Estimated by a model fitted to DFT

- zinc-blende SiGe [F-43m], Ag on Ge's site next to Y on Si's site, an ordered alloy: ML-estimated HSE binding energy of the complex for neutral pair from neutral constituents (energy cost of separating the pair) 1.05 eV
- α-quartz O2Si [P3221, No. 154], fluorine–strontium complex (F_i–Sr_Si): ML-HSE binding energy of the complex for neutral pair from neutral constituents (energy cost of separating the pair) 2.3 eV
- 4H-CSi, zirconium–silicon complex (Zr_C–Si_C): surrogate HSE binding energy of the complex for Si_C^{0} + Zr_C^{+} ⇌ (Si_C-Zr_C)^{+} (energy cost of separating the pair) 0.48 eV
- HfZrO4 [Pc], vacancy of O next to interstitial Cu, an ordered alloy: surrogate HSE binding energy of the complex for v_O^{0} + Cu_i^{-} ⇌ (v_O-Cu_i)^{-} (energy cost of separating the pair) 1.38 eV
- wurtzite AlN [P63mc], C on N's site next to Fe on Al's site: ML-estimated HSE binding energy of the complex for E_F at the CBM (energy cost of separating the pair) -0.71 eV
- diamond-cubic Ge [Fd-3m], interstitial F next to interstitial Fe: ML-HSE binding energy of the complex for F_i^{-} + Fe_i^{+} ⇌ (F_i-Fe_i)^{0} (energy cost of separating the pair) 0.59 eV
- beta-N4Si3 [P63/m, No. 176], scandium–gallium complex (Sc_Si–Ga_Si): surrogate HSE binding energy of the complex for Ga_Si^{0} + Sc_Si^{+} ⇌ (Ga_Si-Sc_Si)^{+} (energy cost of separating the pair) 0.42 eV
- HfO2 [Pca21, No. 29], vacancy–lithium complex (v_O–Li_Hf): surrogate HSE binding energy of the complex for E_F at midgap (energy cost of separating the pair) 2.41 eV
- diamond cubic Si [Fd-3m, No. 227], germanium–vacancy pair (v_Si–Ge_Si): surrogate HSE binding energy of the complex for E_F at midgap (energy cost of separating the pair) 0.43 eV
- zincite (OZn), nickel–nitrogen complex (Ni_i–N_i): estimated HSE binding energy of the complex for N_i^{+} + Ni_i^{+} ⇌ (N_i-Ni_i)^{2+} (energy cost of separating the pair) 0.31 eV
- zinc-blende ZnSe [F-43m], Cl on Se's site next to interstitial F: ML-HSE binding energy of the complex for Cl_Se^{+} + F_i^{-} ⇌ (Cl_Se-F_i)^{0} (energy cost of separating the pair) 0.7 eV
- cubic AsGa, chlorine–carbon complex (Cl_As–C_Ga): ML-HSE binding energy of the complex for C_Ga^{+} + Cl_As^{+} ⇌ (C_Ga-Cl_As)^{2+} (energy cost of separating the pair) 0.63 eV
- zinc-blende InP [F-43m, No. 216], fluorine–boron complex (F_P–B_In): surrogate HSE binding energy of the complex for B_In^{0} + F_P^{2+} ⇌ (B_In-F_P)^{2+} (energy cost of separating the pair) 0.69 eV
- rhombohedral perovskite AlLaO3, selenium–chlorine complex (Se_O–Cl_O): ML-estimated HSE binding energy of the complex for Cl_O^{+} + Se_O^{2+} ⇌ (Cl_O-Se_O)^{3+} (energy cost of separating the pair) 0.16 eV
- 2H-Se2W, vanadium interstitial adjacent to oxygen substituting for selenium: ML-predicted HSE binding energy of the complex for O_Se^{0} + vanadium_i^{+} ⇌ (O_Se-vanadium_i)^{+} (energy cost of separating the pair) 0.13 eV
- anatase O2Ti [I41/amd, No. 141], hydrogen–tantalum complex (H_i–Ta_Ti): estimated HSE binding energy of the complex for E_F at the CBM (energy cost of separating the pair) -0.15 eV